# A fitted model's guesses for known or invented materials

crystal	space group	functional	abs. cross section per particle volume (small sphere in water, 700–1350 nm) [μm²/μm³]
La2Mg16Rh	R3m	ML-r2SCAN meta-GGA	3.7